Compound  Symmetry  Case  Functional  Frequency below which heat is carried (50%) [cm-1]
Ti3Sr2O8  C2/m  at 300 K  ML-r²SCAN+U  57.2
Sr2MgWO6  Fm-3m  at 300 K  ML-r²SCAN  127
GaAsHPbF9  R3m  at 300 K  ML-r²SCAN  42.5
Be4TeO7  F-43m  at 300 K  ML-r²SCAN  122
TiMgO3  R3c  at 300 K  ML-r²SCAN  110
AgCuFe2Tl6N4F12  R3  at 300 K  ML-r²SCAN  31.9
Sr3Ra3As4P2  P-62m  at 300 K  ML-r²SCAN+rVV10  33.1
FeScY2O6  R3  at 300 K  ML-r²SCAN+U  65.2